# Learned estimates of DFT results for known or invented materials (not simulated directly)

Task: estimate the ML-HSE06 + spin-orbit coupling result for the AlxGa1−xN (x = 0.125)/InxAl1−xN (x = 0.1875) heterojunction, coherently strained to (0001)-oriented In0.0625Al0.9375N (remark: this method failed a lab check).
Answer: valence-band offset (Al0.125Ga0.875N minus In0.1875Al0.8125N) 0.20 eV

Q: What does ML-r2SCAN meta-GGA give for MgNi2In (Fm-3m)?
A: The plasma frequency ωp is 6.65 eV.